Estimates from a network trained on simulations for materials that may not exist (not first-principles results)

| Compound | Space group | Functional | Bulk elastic modulus [GPa] |
|---|---|---|---|
| PrNiGe2 (praseodymium nickel germanide) | #10 | ML-DFT (r2SCAN) | 102 |